These calculated values have been blurred a little, so none is exact.

For Se substituting for Ge or Si at the interface between Si0.5Ge0.5 and the Ge(001) substrate (1.55 x 10^14 cm^-2) (remark: the alloy is an ordered stand-in), approximate DFT-r2SCAN gives the energy relative to the main interface site (in place of Si, in the first atomic layer of Si0.5Ge0.5) as about 0.1 eV.
The predicted energy relative to the main interface site (in place of Ge, in the interior of Ge) for Ge on (001)-oriented Si0.25Ge0.75 with Al occupying Ge or Si lattice sites at the interface (1.59 x 10^14 cm^-2) (remark: the alloy is an ordered stand-in), using approximate DFT-r2SCAN, is -0.01 eV.
The table lists the approximate DFT-HSE06 energy relative to the main interface site (in place of Si, in the first atomic layer of Si) for antimony occupying Ge or Si lattice sites at the interface of Si0.75Ge0.25 on (110)-oriented silicon (1.19 x 10^14 cm^-2) (remark: the alloy is an ordered stand-in) as about -0.02 eV.
Turning to O in an interfacial interstitial site of the Si0.5Ge0.5/Ge(001) heterostructure (1.55 x 10^14 cm^-2) (remark: the alloy is an ordered stand-in), the approximate DFT-r2SCAN energy relative to the main interface site (as an interstitial, in the interface) amounts to 0.03 eV.
The energy relative to the main interface site (in place of Ge, in the interior of Ge) obtained with approximate DFT-r2SCAN for Pb_Ge at the GaAs/Ge(001) heterointerface (1.55 x 10^14 cm^-2) is about 0.3 eV.
Approximate DFT-HSE06 | Cu as an interstitial at the interface of In0.5Al0.5P on In0.5Ga0.5P(001) (1.55×10¹⁴ per cm²) | energy relative to the main interface site (as an interstitial, in the interior of In0.5Ga0.5P) | 0.09 eV
When the Si-on-Si0.75Ge0.25(001) heterojunction with Al incorporated on an interfacial Ge or Si lattice site (1.66 x 10^14 cm^-2) (remark: the alloy is an ordered stand-in) is treated with approximate DFT-r2SCAN, the energy relative to the main interface site (in place of Si, in the interior of Si0.75Ge0.25) is -0.07 eV.
According to approximate DFT-r2SCAN, the energy relative to the main interface site (in place of Ga, in the second atomic layer of In0.5Ga0.5As) for magnesium substituted for gallium or indium at the interface between In0.5Ga0.5As and the InP(001) substrate (1.43 x 10^14 cm^-2) equals about 0.0 eV.
In approximate DFT-HSE06, the energy relative to the main interface site (in place of Ga, in the second atomic layer of In0.5Ga0.5As) associated with Fe_Al, Fe_Ga or Fe_In at the In0.5Al0.5As/In0.5Ga0.5As(001) interface (1.44 x 10^14 cm^-2) is about -0.02 eV.
In the approximate DFT-HSE06 description of P in place of N at the interface of In0.25Ga0.75N on GaN(0001) (2.85×10¹⁴ per cm²), the energy relative to the main interface site (in place of N, in the first atomic layer of In0.25Ga0.75N) is about -0.03 eV.
Within approximate DFT-r2SCAN, the energy relative to the main interface site (as an interstitial, in the interior of Si) for Cl_i at the Ge/Si(110) heterointerface (1.59 x 10^14 cm^-2) (remark: another sort of site lies lower) comes to about 0.17 eV.
At the approximate DFT-HSE06 level, the energy relative to the main interface site (in place of Si, in the interior of Si) for the Ge/Si(110) heterojunction with Ga on an interfacial Ge or Si site (1.59 x 10^14 cm^-2) is 0.6 eV.
According to approximate DFT-HSE06, the energy relative to the main interface site (in place of N, in the second atomic layer of GaN) for substitutional Se on the N site at the Al0.25Ga0.75N/GaN(0001) interface (2.85 x 10^14 cm^-2) equals about 0.04 eV.
Modelling silicon substituted for aluminum or gallium at the interface between AlAs and the GaAs(001) substrate (1.56 x 10^14 cm^-2) with approximate DFT-r2SCAN, one finds that the energy relative to the main interface site (in place of Ga, in the fourth atomic layer of GaAs) is 0.02 eV.
As for nitrogen occupying Ge or Si lattice sites at the interface of Si0.5Ge0.5 on (111)-oriented silicon (1.95 x 10^14 cm^-2) (remark: another sort of site lies lower; the alloy is an ordered stand-in), the energy relative to the main interface site (in place of Si, in the first atomic layer of Si0.5Ge0.5) with approximate DFT-HSE06 comes out at about 0.0 eV.
